Machine-learning estimates, not calculations

estimated HSE06 predicts that the Ba_In-Ga_P pair in zinc-blende InP has a binding energy, neutral complex from neutral partners of 1.01 eV.
surrogate HSE06 predicts that nitrogen on the oxygen site paired with phosphorus substituting for oxygen in B4 ZnO has a E_B (neutral) of 1.09 eV.
estimated HSE06 predicts that the first-neighbour pair formed by interstitial H and Cu at an interstitial site in baddeleyite-type HfO2 has a binding energy of the 0 complex of 0.84 eV.
ML-estimated HSE06 gives Ca on Si's site next to interstitial H in low quartz (SiO2) a reaction energy gain for Ca_Si(+1) + H_i(+1) → Ca_Si–H_i(+2) of 1.09 eV.
ML-predicted HSE06 gives the nearest-neighbour configuration of substitutional Y on the Ga site and the Ga_i defect in hexagonal GaN a stabilization energy of the pair in Y_Ga(0) + Ga_i(+1) → Y_Ga–Ga_i(+1) of 0.36 eV.
ML-estimated HSE06 gives one B atom in place of a host C atom in the first coordination shell of S substituting for Si in 4H-SiC (P63mc) a binding energy associated with B_C(-1) + S_Si(+2) → B_C–S_Si(+1) of 2.18 eV.
estimated HSE06 predicts that substitutional Si on the O sublattice beside Fe substituting for Al in α-Al2O3 has a binding energy (positive if they attract) (Fe_Al(+1) + Si_O(+4) → Fe_Al–Si_O(+5)) of 2.25 eV.
ML-HSE06 predicts that the Au_C-O_C pair in C (Fd-3m) has a stabilization energy of the pair in Au_C(0) + O_C(+1) → Au_C–O_C(+1) of 4.34 eV.
surrogate HSE06 predicts that the Sc_Y-Si_Y pair in cubic Y2O3 (Ia-3) has a binding energy (positive if they attract) (Sc_Y(-1) + Si_Y(-2) → Sc_Y–Si_Y(-3)) of 0.15 eV.
surrogate HSE06 gives substitutional La on the Ti site in the first coordination shell of one Mg atom in place of a host Ti atom in anatase TiO2 (I41/amd) a binding energy (positive if they attract) (Fermi level at the host's own trapped hole's level) of 0.23 eV.
ML-estimated HSE06 predicts that Mg at a Ga site next to a F atom at an interstitial site in zinc-blende GaAs has a binding energy of the complex formed via Mg_Ga(-1) + F_i(-1) → Mg_Ga–F_i(-2) of 0.01 eV.
estimated HSE06 gives Ge on Zn's site next to interstitial Zn in zinc-blende ZnS (F-43m) a binding energy of the neutral pair of 0.91 eV.
ML-predicted HSE06 gives C at an interstitial site and an extra Li atom between lattice sites on neighbouring sites in germanium a binding energy (positive if they attract) (C_i(0) + Li_i(+1) → C_i–Li_i(+1)) of 0.65 eV.
surrogate HSE06 gives the Mg_Ga-V_Ga complex in CuAu-I ordered InGaAs2 (P-4m2) (an ordered alloy) a binding energy (attraction positive) for Mg_Ga(-1) + v_Ga(-1) + 2 h⁺ → Mg_Ga–v_Ga(0) of 0.32 eV.
estimated HSE06 gives W on Al's site next to interstitial Na in wurtzite AlN a pair binding energy for a Fermi level at mid-gap of -0.29 eV.
ML-HSE06 predicts that a P atom occupying a Si site beside La in place of one Si atom in beta-Si3N4 (P63/m) has a binding energy of the neutral pair of 4.6 eV.